Estimates, from a fitted model

# ML-estimated highest optical phonon frequency [cm⁻¹]; ML-estimated modulus of compression [GPa]; ML-estimated melting point [K]
Sr2MgTeO6 = 789 140 2179
Mn4Nb2S9 = 398 62 1445
RbEuCl3 = 219 22.7 1018
Mg2B2CaO6 (Pccn) = 1328 113 1591
SrReH9 (P63/mmc) = 2093 26.4 672
Na2CdIn6SnTe13 = 215 21.9 910
BaYbMn4O7 = 633 117 1886
GaC0.0392N0.9408 = 747 203 2215
LiSr2HC3 = 2173 53 1211
Fe4Sb2O9 = 739 160 1678
GeLi2O4Sr (I-42m) = 757 88 1719
Mn0.9Fe0.1CO3 = 1452 112 1282
Nd2BaO4 = 550 105 2291
lanthanum gallium garnet = 769 138 1933
BaTiN2 = 796 104 1951
Nd3SnC = 327 73 1914
Sr2CdC2O7 = 1441 81 1488
Sn0.3Hg1.7N6 = 1955 25.5 495
Sr0.05Ba0.95O = 212 75 2131
Ba4Zr4PtO14 = 756 154 2351
Sr14Ca3Zn6Ge2N18 = 719 79 1460
K2RbSc0.99La0.01F6 (Fm-3m) = 526 33.9 1283
YbSCl = 310 31.2 1403
Rh2(CrO4)3 = 921 53 1156